| Crystal | Space group | Theory | Result |
|---|---|---|---|
| SrMn2Fe6Te9O3 | Imm2 | ML-r²SCAN+U | energy by which FM order is favored over the best competing order -262 meV per magnetic atom |
| La2Pd5Ga3 | Cm, monoclinic | ML-r2SCAN | bulk resistivity times mean free path along the axis where the product is largest 35.0 ×10⁻¹⁶ Ω m² |
| ScSnGa | Imm2, orthorhombic | ML-r2SCAN | ε2 at 2 eV excluding the intraband (Drude) term 24.0 |
| Nb2Ni3Se8 | Pbam, orthorhombic | ML-r2SCAN | Debye characteristic temperature 241 K |